Estimates for ideal, clean interfaces

With ML-predicted r2SCAN+rVV10, we obtain for the cubic neodymium monotelluride (100)/tetragonal lanthanum fluorosulfide (101) interface (remark: this method failed a lab check: work of separation) a work of separation (WoS) of 0.77 J/m2. Calculations on the orthorhombic SrNbO3 (010)/cubic NdZn (100) interface with ML-predicted r2SCAN+rVV10 yield a work of separation (WoS) of 2.49 J/m2. Calculations on the hexagonal tantalum disulfide (0001)/titanium dioxide (110) [P4_2/mnm] interface with ML-predicted r2SCAN+rVV10 (remark: this method failed a lab check: work of separation) yield a work of separation (WoS) of 0.29 J/m2. Calculations on the trigonal Sb2Te (0001)/cubic tantalum carbide (100) interface with ML-predicted r2SCAN+rVV10 yield a work of separation (WoS) of 0.76 J/m2. With ML-predicted r2SCAN+rVV10, we obtain for the hexagonal niobium diselenide (0001)/cubic Co2MnSi (111) interface a work of separation (WoS) of 2.08 J/m2. Calculations on the tetragonal Sr2ZnN2 (001)/rhombohedral Ca2PI (10-14) interface with ML-predicted r2SCAN+rVV10 yield a work of separation (WoS) of 0.63 J/m2. Calculations on Fm-3m Cs2TeCl6(111) on R-3 SbI3(0001) with ML-predicted r2SCAN+rVV10 yield a work of separation (WoS) of 0.19 J/m2. Calculations on the tetragonal Mo5Ge3 (101)/tetragonal molybdenum disilicide (101) interface with ML-predicted r2SCAN+rVV10 yield a work of separation (WoS) of 3.16 J/m2.